SrLi2BSe4 [I-42m] by ML-DFT-r2SCAN -> ε_2 at 633 nm 0.9
HfV6Bi6 [P6/mmm] by ML-DFT-r2SCAN -> R(650 nm) 52.9 %
Mg6TaGaPt12 [R3] by ML-DFT-r2SCAN -> minimum Drude plasma frequency over polarization directions 2.87 eV
ZnBe2Se3 [Cc, no. 9] by ML-DFT-r2SCAN -> zero-point energy (ZPE) 49.0 meV/atom